# Machine-learning estimates

When Sr3Ga3Bi2 (Cmcm, orthorhombic) is calculated with ML-DFT (r2SCAN), the average interband dielectric loss factor ε″ over the 800–2500 nm band is 17.9.
When Ca2Au5B4 (Fmmm) is calculated with ML-DFT (r2SCAN), the average interband dielectric loss factor ε″ over the 800–2500 nm band is 28.1.
When Zr3NiAu2ZnIn2 (Amm2, orthorhombic) is calculated with ML-DFT (r2SCAN), the average interband dielectric loss factor ε″ over the 800–2500 nm band is 33.9.
When Zr9GeTe15 (P3m1, trigonal) is calculated with ML-DFT (r2SCAN), the average interband dielectric loss factor ε″ over the 800–2500 nm band is 14.3.
We ran ML-DFT (r2SCAN) on LaPtAl3 (Pnma, orthorhombic) and found that its average interband dielectric loss factor ε″ over the 800–2500 nm band is 33.2.
We ran ML-DFT (r2SCAN) on Ca2InAg2Ge3Au2 (P-4m2, tetragonal) and found that its average interband dielectric loss factor ε″ over the 800–2500 nm band is 29.7.
We ran ML-DFT (r2SCAN) on Sr2Ni (Pnnm, orthorhombic) and found that its average interband dielectric loss factor ε″ over the 800–2500 nm band is 29.8.
We ran ML-DFT (r2SCAN) on ZrCuAl2 (R-3m, rhombohedral) and found that its average interband dielectric loss factor ε″ over the 800–2500 nm band is 34.1.
When Ba12Zn3Si (P4/mmm) is calculated with ML-DFT (r2SCAN), the average interband dielectric loss factor ε″ over the 800–2500 nm band is 27.6.
When Ba2In3Al4Bi (P-4m2, tetragonal) is calculated with ML-DFT (r2SCAN), the average interband dielectric loss factor ε″ over the 800–2500 nm band is 29.1.
We ran ML-DFT (r2SCAN) on Ti2Cu4Ni2Pd15Ru (Cmc21, orthorhombic) and found that its average interband dielectric loss factor ε″ over the 800–2500 nm band is 63.9.
We ran ML-DFT (r2SCAN) on Cr4Mn5 (I4/mmm, tetragonal) and found that its average interband dielectric loss factor ε″ over the 800–2500 nm band is 18.4.
We ran ML-DFT (r2SCAN) on Ca5La3Y10 (Cmmm) and found that its average interband dielectric loss factor ε″ over the 800–2500 nm band is 37.0.
When SrCuTe2Se4 (I-42m) is calculated with ML-DFT (r2SCAN), the average interband dielectric loss factor ε″ over the 800–2500 nm band is 24.9.
We ran ML-DFT (r2SCAN) on ScTiRhAu (F-43m, cubic) and found that its average interband dielectric loss factor ε″ over the 800–2500 nm band is 29.8.
We ran ML-DFT (r2SCAN) on La2MgSn (Fm-3m, cubic) and found that its average interband dielectric loss factor ε″ over the 800–2500 nm band is 31.8.